## amorphous Ge$_{57}$Te$_{36}$Se$_{7}$
ML-r²SCAN with HSE06's shift results
remark: a learned potential made the glass; this method failed a lab check
estimated optical gap E$_{opt}$ from Tauc extrapolation: 0.35 eV

## amorphous Co$_{60}$B$_{30}$Fe$_{10}$
ML-r2SCAN results
remark: a learned potential made the glass
ΔE$_{f}$: -0.02 eV atom⁻¹